Surrogate-model predictions

At the ML-r2SCAN+rVV10 level, hexagonal Hf (10-10)/tetragonal Cu2ZnGeS4 (103) (remark: this method failed a lab check: work of separation) shows a work of separation of 3.34 J m⁻².

According to ML-r2SCAN+rVV10, hexagonal Nb2GaC (0001)/trigonal MgO2H2 (0001) (remark: this method failed a lab check: work of separation) has a work of separation of 0.82 J m⁻².

At the ML-r2SCAN+rVV10 level, AuCu3-type TmIn3 (111)/cubic HfRu (100) shows a work of separation of 3.44 J m⁻².

At the ML-r2SCAN+rVV10 level, tetragonal CuAu (110)/orthorhombic Ru5Si3 (010) shows a work of separation of 3.15 J m⁻².